# Values estimated by a neural network for known or invented materials (not first-principles results)

Within ML-r2SCAN meta-GGA, V_Au× in Au₄Cu₃Ga₄Ti (P-62m) (in the gold-rich limit) is found to have an E_form of 0.72 eV. V_C× in FePrC₂ (Cc) (in the carbon-rich limit) was studied in ML-r2SCAN meta-GGA, where its E_form equals 1.40 eV. Vac_C× in Sc₇TiV₇O₃₂C (Fmm2) (in the carbon-rich limit) was studied in ML-r2SCAN meta-GGA, where its E_form equals 7.37 eV. Within ML-r2SCAN meta-GGA, a neutral W vacancy in TaWPt2 (P-4m2) (W-rich) is found to have an E_form of 1.49 eV. V_Ta× in Fe₂Ta₄Si₅ (Ibam) (in the tantalum-rich limit) was studied in ML-r2SCAN meta-GGA, where its E_form equals 2.03 eV. V_Mn× in MnB₄ (manganese tetraboride) (Pnnm) (in the manganese-rich limit) was studied in ML-r2SCAN meta-GGA, where its E_form equals 3.31 eV. A neutral Bi vacancy in Pd3Bi2 (P-3m1) (Bi-rich) was studied in ML-r²SCAN+rVV10, where its E_form equals 1.50 eV. A neutral Na vacancy in NaP5 (Pnma) (Na-rich) was studied in ML-r²SCAN+rVV10, where its E_form equals 2.63 eV. V_Ga× in GaGeTe (gallium germanium telluride) (R-3m) (in the gallium-rich limit) was studied in ML-r2SCAN meta-GGA, where its E_form equals 1.79 eV. Within ML-r2SCAN meta-GGA, a neutral In vacancy in In5Ag4 (P63/mcm) (In-rich) is found to have an E_form of 0.28 eV. A neutral N vacancy in Mn4AlSi3N8 (P1) (N-rich) was studied in ML-r2SCAN meta-GGA, where its E_form equals 2.58 eV. V_S× in SO₃ (sulfuric anhydride) (P2₁/c) (in the sulfur-rich limit) was studied in ML-r²SCAN+rVV10, where its E_form equals 6.33 eV. Within ML-r2SCAN meta-GGA, V_O× in Ru₂Ca₂O₇ (Ima2) (in the oxygen-rich limit) is found to have an E_form of 1.82 eV. V_Se× in ZrSc₂Se₄ (P1) (in the selenium-rich limit) was studied in ML-r2SCAN meta-GGA, where its E_form equals 4.21 eV. A neutral Sc vacancy in ScTiTaO6 (P42nm) (Sc-rich) was studied in ML-r2SCAN meta-GGA, where its E_form equals 13.26 eV. Within ML-r2SCAN meta-GGA, a neutral O vacancy in PbZrO3 (R-3) (O-rich) is found to have an E_form of 5.37 eV. A neutral N vacancy in Ca21B6N20 (Pm) (N-rich) was studied in ML-r2SCAN meta-GGA, where its E_form equals 1.05 eV. Within ML-r2SCAN meta-GGA, a neutral C vacancy in CaY2Fe13Ge4C (I4mm) (C-rich) is found to have an E_form of 1.16 eV. V_N× in MoCa₃N₄ (C2/c) (in the nitrogen-rich limit) was studied in ML-r2SCAN meta-GGA, where its E_form equals 3.08 eV. V_Lu× in Mn₂Lu₂LiNaO₆ (Cm) (in the lutetium-rich limit) was studied in ML-r²SCAN+U, where its E_form equals 7.42 eV. Within ML-r2SCAN meta-GGA, V_S× in CaSr₃RbSiS₄ (I-4) (in the sulfur-rich limit) is found to have an E_form of 5.13 eV. A neutral O vacancy in Sr2ScNb3In2O14 (Ima2) (O-rich) was studied in ML-r2SCAN meta-GGA, where its E_form equals 4.33 eV. Within ML-r²SCAN+rVV10, V_Bi× in ZnSi₂Bi₂ (P1) (in the bismuth-rich limit) is found to have an E_form of 1.41 eV. Within ML-r2SCAN meta-GGA, V_O× in NiLaNaO₃ (P-1) (in the oxygen-rich limit) is found to have an E_form of 4.37 eV.